Calculated results with some random noise added

| Crystal | Space group | Case | Theory | Remark | Result |
|---|---|---|---|---|---|
| baddeleyite-type HfO2 | - | scandium-for-hafnium substitution neighboring an yttrium-for-hafnium substitution | approximate DFT-HSE06 | - | binding energy (positive if they attract) (Sc_Hf(0) + Y_Hf(0) → Sc_Hf–Y_Hf(0)) 1.03 eV |
| 4H-SiC | P6_3mc, #186 | magnesium-for-silicon substitution neighboring a silicon monovacancy | approximate DFT-HSE06 | Mg_Si–v_Si(-1) can rearrange into a lower defect; the host may rearrange around Mg_Si–v_Si(-1); Mg_Si–v_Si can rearrange into a lower defect; v_Si can rearrange into a lower defect | binding energy (positive if they attract) (Mg_Si(-1) + v_Si(0) → Mg_Si–v_Si(-1)) 0.29 eV |
| GaN | - | indium-for-gallium substitution neighboring a nitrogen monovacancy | approximate DFT-HSE06 | - | binding energy (positive if they attract) (In_Ga(0) + v_N(+1) → In_Ga–v_N(+1)) 0.65 eV |